# Values estimated by a neural network for materials that may not exist (not simulated directly)

Within ML-r²SCAN+rVV10 and r²SCAN, potassium scandium cobalt selenide (K2Sc3Co3Se10) (P-1) is found to have a hole polaron coupling constant (Froehlich alpha) of 1.32.

Within ML-r2SCAN meta-GGA, Mg3Ir2Ta2Si4 (Cmce) is found to have a smallest eigenvalue of the unscreened plasma frequency tensor of 1.92 eV.

intermetallic Nb4Au (Fmmm) was studied in ML-r2SCAN meta-GGA, where its universal elastic anisotropy index equals 0.74.

Mg8Zn3InPd4Au16 (Cmcm) was studied in ML-r2SCAN meta-GGA, where its bulk modulus of elasticity equals 119 GPa.

Au3Mo4SnV8Ti6 (P-4m2) was studied in ML-r2SCAN meta-GGA, where its C13 equals 108 GPa.

Within ML-r²SCAN+rVV10, magnesium barium selenide (Mg2Ba3Se5) (I-4m2) is found to have a TD of 233 K.

C2/c NdNbO4(010) on Ia-3 Lu2O3(110) was studied in ML-r²SCAN+rVV10 with HSE06 band edges (remark: 4f levels left out), where its conduction band step from Lu2O3 to NdNbO4 equals -1.08 eV.

Within ML-r2SCAN meta-GGA, intermetallic Zr2RhCu (P2_1/m) is found to have a ρλ product along the best axis of 16.1 ×10⁻¹⁶ Ω m².